Properties predicted by machine learning (not first-principles results)

formula; method; result
ZnF2(101)/La2SiO5(100) heterointerface; ML-r2SCAN+rVV10 with HSE06 band edges; Ev(ZnF2) - Ev(La2SiO5) -1.71 eV
MgBe2N2(0001)/Ba3As2O8(0001) heterointerface; ML-r2SCAN+rVV10 with HSE06 band edges; Ev(MgBe2N2) - Ev(Ba3As2O8) 3.01 eV
ZnGa2O4(111)/Ag3PS4(110) heterointerface; ML-r2SCAN+rVV10 with HSE06 band edges; Ev(ZnGa2O4) - Ev(Ag3PS4) -1.30 eV
LuN(100)/Sb2Te3(0001) heterointerface; ML-r2SCAN+rVV10 with HSE06 band edges; Ev(LuN) - Ev(Sb2Te3) 0.25 eV
Na3PaF8(001)/SnSe(010) [Cmcm] heterointerface; ML-r2SCAN+rVV10 with HSE06 band edges; Ev(Na3PaF8) - Ev(SnSe) -4.51 eV
SrS2(112)/Ba2CaWO6(112) heterointerface; ML-r2SCAN+rVV10 with HSE06 band edges; Ev(SrS2) - Ev(Ba2CaWO6) 2.85 eV
ScVO4(101)/HfS3(001) heterointerface; ML-r2SCAN+rVV10 with HSE06 band edges; Ev(ScVO4) - Ev(HfS3) -0.37 eV
Rb2PtCl6(111)/Mg3P2(110) heterointerface; ML-r2SCAN+rVV10 with HSE06 band edges; Ev(Rb2PtCl6) - Ev(Mg3P2) -1.66 eV
AlInAs2(100) [zincblende (110)]/Al2TiO5(010) heterointerface; ML-r2SCAN+rVV10 with HSE06 band edges; Ev(AlInAs2) - Ev(Al2TiO5) 3.51 eV
ZnO(0001)A/AlInP2(112) [zincblende (110)] heterointerface, coincidence cell 2; ML-r2SCAN+rVV10 with HSE06 band edges; Ev(ZnO) - Ev(AlInP2) -1.30 eV
Pnna BiNbO4(010) on P42/mnm FeF2(101); ML-r2SCAN+rVV10 with HSE06 band edges; Ev(BiNbO4) - Ev(FeF2) -1.57 eV
CaNb2O6(010)/InN(10-10) heterointerface; ML-r2SCAN+rVV10 with HSE06 band edges; Ev(CaNb2O6) - Ev(InN) -2.29 eV
Fm-3m MgO(100) on R-3m Bi2Se3(0001); ML-r2SCAN+rVV10 with HSE06 band edges; Ev(MgO) - Ev(Bi2Se3) -0.61 eV
InGaP2(100) [zincblende (110)]/BeS(110) heterointerface; ML-r2SCAN+rVV10 with HSE06 band edges; Ev(InGaP2) - Ev(BeS) 1.57 eV
BaCu2S2(001)/Ba2BiSbO6(01-12) heterointerface, coincidence cell 3; ML-r2SCAN+rVV10 with HSE06 band edges; Ev(BaCu2S2) - Ev(Ba2BiSbO6) 0.79 eV
K2PdCl4(201)/MoSe2(0001) heterointerface, coincidence cell 2; ML-r2SCAN+rVV10 with HSE06 band edges; Ev(K2PdCl4) - Ev(MoSe2) -1.63 eV
Y2Ge2O7(001)/hexagonal MoTe2(0001) heterointerface; ML-r2SCAN+rVV10 with HSE06 band edges; Ev(Y2Ge2O7) - Ev(MoTe2) -2.61 eV
Fm-3m KI(110) on R-3c Ga2O3(0001); ML-r2SCAN+rVV10 with HSE06 band edges; Ev(KI) - Ev(Ga2O3) 1.20 eV
CuCl(110)/Ga2AsP(100) [zincblende (110)] heterointerface; ML-r2SCAN+rVV10 with HSE06 band edges; Ev(CuCl) - Ev(Ga2AsP) -0.55 eV
SiC(110) [F-43m]/Li2O(111) heterointerface; ML-r2SCAN+rVV10 with HSE06 band edges; Ev(SiC) - Ev(Li2O) 0.94 eV
I-42d ZnSnAs2(100) on I-4 ZnAl2Te4(100); ML-r2SCAN+rVV10 with HSE06 band edges; Ev(ZnSnAs2) - Ev(ZnAl2Te4) 0.57 eV
BaZnO2(10-10)/SiO2(110) [I-42d] heterointerface; ML-r2SCAN+rVV10 with HSE06 band edges; Ev(BaZnO2) - Ev(SiO2) 2.86 eV
GaF3(01-12)/ScNbO4(010) heterointerface; ML-r2SCAN+rVV10 with HSE06 band edges; Ev(GaF3) - Ev(ScNbO4) -2.62 eV
AgInS2(110)/TeO2(101) heterointerface; ML-r2SCAN+rVV10 with HSE06 band edges; Ev(AgInS2) - Ev(TeO2) 1.49 eV